| Formula | Symmetry | Method | Remark | Result |
|---|---|---|---|---|
| Ru4Ga3B2 | P4/mmm, No. 123 | ML-r2SCAN meta-GGA | - | vibrational zero-point energy 46.9 meV per atom |
| Fe3Ge2BPd3 | C2/m, No. 12 | ML-r2SCAN meta-GGA | - | mean atomic volume 13.0 Å³/atom |
| Zn2SiS4 | I-4, No. 82 | ML-r²SCAN+rVV10 | - | mean atomic volume 20.1 Å³/atom |
| K3NpCr2O10 | P-1, No. 2 | ML-r²SCAN shifted to the HSE06 gap | - | energy at which direct absorption first reaches 10 per micrometre 4.30 eV |
| BaLaCd10 | Pmmm | ML-r2SCAN meta-GGA | - | crystal density 7.57 g/cc |
| MgIrAs | P4/nmm, No. 129 | ML-r2SCAN meta-GGA | - | fraction of daylight transmitted by a 10-nm-thick film 37.3 % |
| BaZn3Ge2 | C2/m, No. 12 | ML-r2SCAN meta-GGA | - | mean imaginary dielectric constant ε₂ due to interband transitions at wavelengths of 800 to 2500 nm 27.1 |
| Mg2Hf2Rh3 | R-3m, No. 166 | ML-r2SCAN meta-GGA | - | longitudinal wave velocity 4.33 km/s |
| glassy Ta0.75Ca0.25O2.12 | - | ML-r²SCAN with HSE06's shift | a learned potential made the glass; this method failed a lab check | refractive index (633 nm) 2.019 |
| Co2GeS | P2_1/c, No. 14 | ML-r2SCAN meta-GGA | - | imaginary relative permittivity (2nk) at 633 nm 20.5 |
| Zn0.9375Mg0.0625S0.1875Se0.8125/Mg0.0625Zn0.9375Se heterojunction, strained to GaAs (001) | - | ML-HSE06+SOC | - | predicted band gap Eg of the second layer 2.39 eV |
| Cs2Te2 | Pbam | ML-r²SCAN+rVV10 and r²SCAN | - | wavenumber of the most intense infrared band 87 1/cm |